Estimates, from a fitted model

Columns: ML-estimated thermal conductivity [W/(m K)]; ML-estimated Debye temperature [kelvin]
CsY(WO4)2: 2.52, 299
Sr3STe2: 3.52, 233
Al0.2Hg0.9Sb0.1Te0.8: 0.392, 129
MnPdO: 9.5, 311
Tl9BiO6: 0.77, 125
Al0.8B0.2N: 12.6, 955
Se3Ni3As4 (I-43d): 13.3, 310
EuFe4N12: 8.8, 450
Si3N3.61Br0.1O0.22 (Fd-3m): 21.6, 932
Ca1.004Mg0.982Ir0.0006Fe0.0104Mn0.003C2O6: 5.7, 579
Li0.99Cu0.01Br (Fm-3m): 1.58, 258
RbAg2I3: 0.164, 94.8
K7W3Cl19: 1.16, 168
Rb18Co6Bi4O21: 0.83, 193
AlNa9Se6 (P2_13): 1.23, 239
CeAg2P2: 2.11, 249
BaP4S8: 1.22, 220
SrNd2Sc6Te13: 0.94, 221
Ba0.1Pb0.9F2 (Fm-3m): 0.91, 216
ZnAl1.98Ru0.02O4: 11.0, 736
Y2Se3: 2.59, 246
TlSe0.25Te0.75: 0.359, 117
Cs4Mn2O5: 1.11, 202
Nb0.04Ti0.96S2: 5.2, 327
MgSiN2Yb0.01Lu0.01O0.03: 17.6, 860
IrOF: 11.9, 299
Al12Fe9TcSb24Pt3: 2.17, 294
YbMg2Sb1.6As0.4: 2.40, 252
NaScTe2O6: 1.54, 306
Rb0.01K0.99SbS2: 1.45, 179
PrTeSbSe2: 0.73, 190
K2Ca2CdGe2O8: 1.90, 380